melt-quenched amorphous Sn–In–Zn–Si–O (18.7 at.% Sn, 9.2 at.% In, 5.5 at.% Zn, 3.3 at.% Si and 63.3 at.% O)
functional: ML-r2SCAN+rVV10
remark: a learned potential made the glass
energy of formation: -1.85 eV atom⁻¹

Ni(111) on Pt2Si(101) (ThH2 structure)
functional: ML-r2SCAN+rVV10
remark: this method failed a lab check
W_sep: 3.22 J/m²

cubic SrCl2 (110)/tetragonal LaCuOS (102)
functional: ML-r2SCAN+rVV10 with HSE06 band edges
hole barrier from the film into the substrate: -3.24 eV

La0.5Bi0.5ScO3/PbZr0.5Ti0.5O3 heterojunction grown on BiScO3(001)
functional: an ML model of a dielectric-dependent hybrid+SOC
remark: this method failed a lab check
electron barrier from the first layer into the second layer: -0.49 eV